Crystal	Theory	Remark	Work of separation (WoS) [J/m²]
orthorhombic InBr(110) grown on cubic CdS(110)	ML-r2SCAN+rVV10	this method failed a lab check	0.5
TaN(10-11) (P-62m) grown on monoclinic Bi2In4S9(001)	ML-r2SCAN+rVV10	this method failed a lab check	1.7
hexagonal Na3As(0001) grown on cubic SrMg(100), lattice match 4	ML-r2SCAN+rVV10	this method failed a lab check	0.8
hexagonal PbI2(0001) [4H polytype] grown on trigonal Sb2Te(0001)	ML-r2SCAN+rVV10	this method failed a lab check	0.2
fcc Co(111) grown on rhombohedral GeTe(11-20)	ML-r2SCAN+rVV10	this method failed a lab check	2.0
orthorhombic CsO(010) grown on hexagonal NbAu2(10-10)	ML-r2SCAN+rVV10	this method failed a lab check	2.1
P-6m2 NbN(10-10) on Fd-3m Si(111), fit 2	ML-r2SCAN+rVV10	this method failed a lab check	2.1
sillenite Bi12GeO20(110) grown on hexagonal Nb3S4(10-10)	ML-r2SCAN+rVV10	this method failed a lab check	1.7
cubic Li2Se(110) grown on cubic KZnF3(110)	ML-r2SCAN+rVV10	this method failed a lab check	1.0
P21/c As2Se3(010) on I-42d SiO2(110)	ML-r2SCAN+rVV10	this method failed a lab check	0.7
rutile IrO2(100) grown on cubic GaP(110)	ML-r2SCAN+rVV10	this method failed a lab check	2.2
InSe(0001) (P-6m2) grown on orthorhombic Bi2SiO5(100)	ML-r2SCAN+rVV10	this method failed a lab check	0.3
Pnma ScAlO3(100) on Pa-3 RuTe2(110), fit 2	ML-r2SCAN+rVV10	this method failed a lab check	0.7
cubic BaF2(110) grown on β-Lu2Si2O7(110)	ML-r2SCAN+rVV10	this method failed a lab check	0.9
cubic HfW2(110) grown on tetragonal Sr2TiO4(001)	ML-r2SCAN+rVV10	this method failed a lab check	2.1
trigonal CaZn2P2(10-11) grown on monoclinic As2Se3(010)	ML-r2SCAN+rVV10	this method failed a lab check	0.4